{"formula": "amorphous Lu84Mg16 oxide", "xc": "ML-r²SCAN with HSE06's shift", "remark": "a learned potential made the glass; this method failed a lab check", "estimated Tauc gap energy ET [eV]": 4.90}
{"formula": "rhombohedral gadolinium aluminum fluoride GdAlF6", "sg": "R-3, no. 148", "xc": "ML-HSE06 hybrid DFT", "estimated band gap [eV]": 9.43}
{"formula": "trigonal NbV2C2Se2(0001)", "sg": "P-3m1, no. 164", "xc": "ML-r2SCAN meta-GGA", "E_vac − EF [eV]": 5.11}
{"formula": "monoclinic Y4OCl5(201)", "sg": "C2/m, no. 12", "xc": "ML-r²SCAN+rVV10", "E_vac − EF [eV]": 3.06}
{"formula": "rhombohedral Ta6AgN3O8(11-26)", "sg": "R-3m, no. 166", "xc": "ML-r2SCAN meta-GGA", "surface energy per unit area [J/m2]": 1.19}
{"formula": "trigonal ordered Hg0.5Zn0.5Te(10-13)", "sg": "P3m1, no. 156", "xc": "ML-r2SCAN meta-GGA", "surface energy per unit area [J/m2]": 0.21}
{"formula": "orthorhombic aluminum zirconium oxide AlZrO(110)", "sg": "Pmn21, no. 31", "xc": "ML-r2SCAN meta-GGA", "surface energy per unit area [J/m2]": 1.32}
{"formula": "RuVCl6", "sg": "P31m", "xc": "ML-HSE06 hybrid DFT", "estimated band gap [eV]": 1.46}
{"formula": "cubic La-Ag-Pd-Pb compound La2AgPdPb2", "sg": "F-43m, no. 216", "xc": "ML-r2SCAN meta-GGA", "estimated band gap [eV]": 0.00}
{"formula": "AuBe on amorphous HfSiO4", "xc": "ML-r2SCAN meta-GGA", "remark": "a learned potential made the glass; this method failed a lab check", "effective workfunction Φ_eff [eV]": 4.19}
{"formula": "triclinic bismuth aluminum vanadium oxide BiAl7V24O72", "sg": "P-1, no. 2", "xc": "ML-r2SCAN meta-GGA", "bulk elastic modulus [GPa]": 40.2}
{"formula": "amorphous Hf67Sr17Ti16 oxide", "xc": "ML-r2SCAN meta-GGA", "remark": "a learned potential made the glass", "static relative permittivity": 18.5}